Machine-learning estimates, not calculations

Task: estimate the ML-predicted HSE06 result for Si occupying one Hf site paired with As occupying one O site at nearest-neighbour distance in monoclinic HfO2 [P21/c].
Answer: binding energy (attraction positive) for As_O(+1) + Si_Hf(0) → As_O–Si_Hf(+1) 2.23 eV

Task: estimate the estimated HSE06 result for scandium replacing an aluminum atom beside beryllium at an aluminum site in w-AlN.
Answer: neutral complex dissociation energy 0.12 eV

Task: estimate the surrogate HSE06 result for an extra Cl atom between lattice sites paired with substitutional N on the O site at nearest-neighbour distance in monoclinic ZrO2 [P21/c] (remark: shallow levels aren't counted).
Answer: CBM-referenced depth of ε(+2/0) 3.31 eV

Task: estimate the ML-estimated HSE06 result for the C_Sn-Sc_Sn pair in rutile SnO2 [P42/mnm].
Answer: energy gain upon C_Sn(+1) + Sc_Sn(0) → C_Sn–Sc_Sn(+1) 1.19 eV

Task: estimate the ML-predicted hybrid DFT (HSE06) result for a vanadium substitutional on Si paired with Cl in an interstitial position in 4H-silicon carbide (remark: shallow levels aren't counted).
Answer: transition level ε(+1/+2) measured from the VBM 0.61 eV

Task: estimate the estimated HSE06 result for the nearest-neighbour configuration of the Ga vacancy and Lu occupying one Ga site in wurtzite GaN [P63mc].
Answer: binding energy, neutral complex from neutral partners 0.48 eV

Q: What does surrogate HSE06 give for a complex of a single Zn atom replacing Ga and Y on the Ga sublattice at nearest-neighbour separation in monoclinic Ga2O3?
A: The charge-conserving binding energy for Y_Ga(0) + Zn_Ga(+1) → Y_Ga–Zn_Ga(+1) is 0.1 eV.

Task: estimate the ML-estimated HSE06 result for an extra, interstitial Co atom beside substitutional Mo on the Zn sublattice in wurtzite ZnO.
Answer: neutral complex dissociation energy 0.02 eV

Q: What does surrogate HSE06 give for vacancy-mediated arsenic diffusion in Al2O3 [R-3c] (corundum, on O's site, paired with a vacancy of O, charge +1)?
A: The kinetic barrier to long-range diffusion is 2.78 eV.

Task: estimate the ML-predicted r2SCAN result for Pd interstitial in charge state +1 in rock-salt MgO.
Answer: energy barrier for diffusion (excluding formation) 0.43 eV

Task: estimate the estimated HSE06 result for Pt on Si's site next to interstitial vanadium (V, which isn't a vacancy) in diamond cubic Si [Fd-3m] (remark: shallow levels aren't counted).
Answer: (0/+) charge transition level above the VBM 0.62 eV

Q: What does estimated HSE06 give for the Fe_Ga substitutional defect as a nearest neighbour of interstitial F in zinc-blende GaP (remark: shallow levels aren't counted)?
A: The thermodynamic charge transition level (0/-1) from the valence band is 0.57 eV.

Task: estimate the ML-estimated HSE06 result for Sb in place of one Si atom paired with a H interstitial in zinc-blende SiGe [F-43m] (an ordered alloy) (remark: shallow levels aren't counted).
Answer: transition level below conduction band (+2/0) 1.04 eV

Task: estimate the ML-predicted HSE06 result for Pd on Ge's site next to interstitial O in alpha-Ge.
Answer: equilibrium binding energy at the valence band's top 0.48 eV

Task: estimate the estimated HSE06 result for I atom at an interstitial site carrying total charge -1 in GaSb (zinc-blende).
Answer: migration barrier 1.03 eV

Task: estimate the surrogate HSE06 result for the Fe_i defect adjacent to Al at a site normally held by Hf in HfZrO4 [Pc] (an ordered alloy).
Answer: complex binding energy with E_F at the host's own trapped hole's level 0.97 eV